Rough figures, taken from calculations and perturbed at random

A nearest-neighbor pair of a N_i interstitial and Ti substituting for Hf in monoclinic HfO2 in P21/c was studied in approximate HSE06 (remark: Ti_Hf–N_i can rearrange into a lower defect; N_i can rearrange into a lower defect), where its binding energy (positive if they attract) (Ti_Hf(0) + N_i(+3) → Ti_Hf–N_i(+3)) equals 1.31 eV.